Estimates for ideal, clean interfaces

{"compound": "I4/mmm Pt2Si(101) on Imm2 Cu2GeTe3(121)", "method": "ML-r²SCAN+rVV10", "work of interfacial separation [J/m²]": 1.35}
{"compound": "TiSb₂(112) covered by Cu₂SnTe₃(121)", "method": "ML-r²SCAN+rVV10", "work of interfacial separation [J/m²]": 1.16}
{"compound": "CaZrO₃(001) covered by KBr(110)", "method": "ML-r²SCAN+rVV10", "work of interfacial separation [J/m²]": 0.5}
{"compound": "RbHoS₂(0001) covered by Ir(100)", "method": "ML-r²SCAN+rVV10", "remark": "this method failed a lab check: work of separation", "work of interfacial separation [J/m²]": 0.45}
{"compound": "Mg₂Si(110) covered by Pd₄Se(110)", "method": "ML-r²SCAN+rVV10", "remark": "this method failed a lab check: work of separation", "work of interfacial separation [J/m²]": 3.41}
{"compound": "P-3m1 La2O2S(0001) on P4/nmm LaOF(101)", "method": "ML-r²SCAN+rVV10", "work of interfacial separation [J/m²]": 1.77}
{"compound": "TiGa₃(001) covered by TiN(100)", "method": "ML-r²SCAN+rVV10", "work of interfacial separation [J/m²]": 1.78}
{"compound": "CuAu(101) on Ta-ended Ta2AlC(0001) (211 MAX structure)", "method": "ML-r²SCAN+rVV10", "remark": "this method has passed no lab check, and failed one on pairs that react", "work of separation (WoS) [J/m²]": 3.93}
{"compound": "Bi₂Al₄O₉(010) covered by Sb(0001)", "method": "ML-r²SCAN+rVV10", "remark": "this method failed a lab check: work of separation", "work of interfacial separation [J/m²]": 0.18}
{"compound": "Sr(001)/B-terminated aluminium diboride-type MgB₂(10−14)", "method": "ML-r²SCAN+rVV10", "remark": "this method has passed no lab check, and failed one on pairs that react", "work of separation (WoS) [J/m²]": 1.67}
{"compound": "P4/mbm Hf3Ge2(111) on P63/mmc Cd(0001)", "method": "ML-r²SCAN+rVV10", "work of interfacial separation [J/m²]": 2.08}
{"compound": "InGaSb₂(001) [zincblende (100)] covered by NdOCl(001)", "method": "ML-r²SCAN+rVV10", "work of interfacial separation [J/m²]": 0.22}
{"compound": "Tl₂O(0001) covered by YCu₅(10-10)", "method": "ML-r²SCAN+rVV10", "remark": "this method failed a lab check: work of separation", "work of interfacial separation [J/m²]": 1.12}
{"compound": "CaBr₂(100) covered by Sc₂C(01-11)", "method": "ML-r²SCAN+rVV10", "remark": "this method failed a lab check: work of separation", "work of interfacial separation [J/m²]": 0.45}
{"compound": "Zr(10-10) covered by WSi₂(001)", "method": "ML-r²SCAN+rVV10", "work of interfacial separation [J/m²]": 4.48}
{"compound": "LuNiSb(100) covered by cubic GeTe(100)", "method": "ML-r²SCAN+rVV10", "work of interfacial separation [J/m²]": 1.88}